Surrogate-model predictions

ML-estimated HSE06 hybrid DFT gives the (Cr_i–Fe_i) defect complex in diamond cubic Si in Fd-3m, cubic an association energy ((Cr_i-Fe_i)^{1+} from Cr_i^{1+} + Fe_i^{0}, energy released on pairing) of 0.45 eV.
ML-r2SCAN meta-GGA gives interstitial Y diffusion in polar orthorhombic HfO2 in Pca21, orthorhombic (3+ charge state) a migration barrier of 2.4 eV.
ML-HSE06 hybrid DFT predicts that the (As_Si–Ge_i) defect complex in zinc-blende Si0.5Ge0.5 (ordered alloy structure) has an association energy ((As_Si-Ge_i)^{1+} from As_Si^{1+} + Ge_i^{0}, energy released on pairing) of 0.16 eV.
estimated r2SCAN meta-GGA gives diffusion of the S_N-V_N complex in rock-salt NZr in Fm-3m, cubic a migration barrier of 3.89 eV.
estimated HSE06 hybrid DFT predicts that the (Mn_Ga–Si_Ga) defect complex in zinc-blende GaP in F-43m, cubic has an association energy (neutral defects, energy released on pairing) of 2.08 eV.
ML-estimated r2SCAN meta-GGA gives diffusion of the Fe_Zn-V_Zn complex in wurtzite OZn in P63mc, hexagonal (2- charge state) a migration barrier of 1 eV.
surrogate HSE06 hybrid DFT gives the (B_Ga–F_Sb) defect complex in zinc-blende GaSb (remark: shallow levels aren't counted) an E(1-/2-) - E_VBM of 0.68 eV.
surrogate r2SCAN meta-GGA predicts that S migration by the vacancy mechanism in YF3 in Pnma (orthorhombic, on F's site, paired with a vacancy of F, charge 0) has a migration barrier of 1.13 eV.
ML-HSE06 hybrid DFT predicts that the (Ba_Si–C_Si) defect complex in alpha-quartz O2Si (remark: shallow levels aren't counted) has an E(2+/1+) - E_VBM of 0.61 eV.
ML-predicted HSE06 hybrid DFT predicts that B on Al's site next to interstitial Be in wurtzite AlN in P63mc (remark: shallow levels aren't counted) has an E_CBM - E(2+/0) of 1.8 eV.
surrogate HSE06 hybrid DFT gives the (Si_O–Mn_i) defect complex in tetragonal O3SrTi an association energy ((Si_O-Mn_i)^{6+} from Si_O^{4+} + Mn_i^{2+}, energy released on pairing) of 0 eV.
estimated HSE06 hybrid DFT gives the (Be_Hf–Sc_Hf) defect complex in ordered Hf0.5Zr0.5O2 in Pc, monoclinic (ordered alloy structure) an association energy ((Be_Hf-Sc_Hf)^{1+} from Be_Hf^{1+} + Sc_Hf^{0}, energy released on pairing) of 1.12 eV.
ML-estimated HSE06 hybrid DFT predicts that the (Ca_Zn–V_Se) defect complex in cubic SeZn has an association energy ((Ca_Zn-V_Se)^{2+} from Ca_Zn^{0} + V_Se^{2+}, energy released on pairing) of 0.37 eV.
ML-predicted HSE06 hybrid DFT predicts that interstitial Sn diffusion in rutile O2Ti in P42/mnm, tetragonal (2+ charge state) has a migration barrier of 1.43 eV.
ML-predicted HSE06 hybrid DFT predicts that the (Y_Mg–V_O) defect complex in MgO in Fm-3m, cubic has an association energy ((Y_Mg-V_O)^{3+} from Y_Mg^{1+} + V_O^{2+}, energy released on pairing) of -1.14 eV.
estimated HSE06 hybrid DFT predicts that the (Au_C–Ge_C) defect complex in diamond (C) (remark: shallow levels aren't counted) has an E(1-/2-) - E_VBM of 4.99 eV.